- glassy silicon aluminum barium oxynitride (Al/(Si+Al+Ba) = 0.24, Ba/(Si+Al+Ba) = 0.04, N/(N+O) = 0.34): ML-r²SCAN with HSE06's shift (remark: a learned potential made the glass; this method failed a lab check) estimated band gap energy by the Tauc method 5.44 eV
- ZnSe0.3125Te0.6875/Zn0.0625Mg0.9375Se on ZnS0.125Se0.875(001): ML-HSE06 + spin-orbit coupling (remark: this method failed a lab check) valence band offset ΔEv (positive if lower in Zn0.0625Mg0.9375Se) 1.73 eV